- ScAlCO(01$\bar{1}$2) contacted by Y$_3$Ge$_4$(001): ML-r2SCAN+rVV10 with HSE06 band edges (remark: this method failed a lab check) electron barrier height 0.47 eV
- ZnGeAs$_2$(110) contacted by Co$_2$B(101): ML-r2SCAN+rVV10 with HSE06 band edges (remark: this method failed a lab check) electron barrier height 0.53 eV
- P6/mmm NbAu2(10-10) on P42/nmc Zn3P2(001): ML-r2SCAN+rVV10 with HSE06 band edges (remark: this method failed a lab check) electron barrier height 0.84 eV
- TiO$_2$(110) [P4$_2$/mnm] contacted by VRh$_3$(100), lattice match 4: ML-r2SCAN+rVV10 with HSE06 band edges (remark: this method failed a lab check) electron barrier height 0.42 eV
- NdCuS$_2$(110) contacted by TaO$_2$(100): ML-r2SCAN+rVV10 with HSE06 band edges (remark: this method failed a lab check; 4f levels left out) electron barrier height 0.63 eV
- P63/mmc Nb4AlC3(0001) on P-3m1 ZrSe2(0001): ML-r2SCAN+rVV10 with HSE06 band edges (remark: this method failed a lab check) electron barrier height 0.09 eV
- CaO(100) contacted by HfSiS(001): ML-r2SCAN+rVV10 with HSE06 band edges (remark: this method failed a lab check) electron barrier height 4.37 eV
- CaO(100) contacted by Ac(100): ML-r2SCAN+rVV10 with HSE06 band edges (remark: this method failed a lab check) electron barrier height 0.98 eV
- tetragonal BaTiO$_3$(100) contacted by Ta$_2$B(001): ML-r2SCAN+rVV10 with HSE06 band edges (remark: this method failed a lab check) electron barrier height 0.21 eV
- PbSe(100) contacted by Pt$_2$B(0001): ML-r2SCAN+rVV10 with HSE06 band edges (remark: this method failed a lab check) electron barrier height -0.10 eV
- HgCdO$_2$(11$\bar{1}$) contacted by BaMoO$_3$(100): ML-r2SCAN+rVV10 with HSE06 band edges (remark: this method failed a lab check) electron barrier height -0.07 eV
- MgCN$_2$(01$\bar{1}$2) contacted by PtSe$_2$(0001): ML-r2SCAN+rVV10 with HSE06 band edges (remark: this method failed a lab check) electron barrier height 3.81 eV
- I41md NbAs(001) on P63mc CdSe(11-20): ML-r2SCAN+rVV10 with HSE06 band edges (remark: this method failed a lab check) electron barrier height -0.16 eV
- P6/mmm LaCu2(10-11) on Fm-3m CsF(100): ML-r2SCAN+rVV10 with HSE06 band edges (remark: this method failed a lab check) electron barrier height 0.88 eV
- BaZnOS(010) contacted by Hf$_5$Te$_4$(100): ML-r2SCAN+rVV10 with HSE06 band edges (remark: this method failed a lab check) electron barrier height 0.41 eV
- Pm-3m Fe4N(100) on Fm-3m Li2O(111), fit 2: ML-r2SCAN+rVV10 with HSE06 band edges (remark: this method failed a lab check) electron barrier height 3.12 eV
- P63/mmc Pm(0001) on Pmmn CrSBr(001): ML-r2SCAN+rVV10 with HSE06 band edges (remark: this method failed a lab check; 4f levels left out) electron barrier height 0.32 eV
- SrS(100) contacted by Ta$_2$AlC(0001): ML-r2SCAN+rVV10 with HSE06 band edges (remark: this method failed a lab check) electron barrier height 0.16 eV
- BaB$_2$Se$_6$(001) contacted by In(001): ML-r2SCAN+rVV10 with HSE06 band edges (remark: this method failed a lab check) electron barrier height 0.88 eV
- Pb$_2$ZrTiO$_6$(110) [perovskite (100)] contacted by SrTl(110): ML-r2SCAN+rVV10 with HSE06 band edges (remark: this method failed a lab check) electron barrier height 0.27 eV
- Pnma PdGe(011) on P4/nmm BaZrN2(001): ML-r2SCAN+rVV10 with HSE06 band edges (remark: this method failed a lab check) electron barrier height 0.57 eV
- I4/mcm Ta2Ni(211) on Cmcm InI(001): ML-r2SCAN+rVV10 with HSE06 band edges (remark: this method failed a lab check) electron barrier height 0.67 eV
- CaS(100) contacted by LaSb(100): ML-r2SCAN+rVV10 with HSE06 band edges (remark: this method failed a lab check) electron barrier height 1.18 eV
- SrPo(100) contacted by HfN(100): ML-r2SCAN+rVV10 with HSE06 band edges (remark: this method failed a lab check) electron barrier height -0.06 eV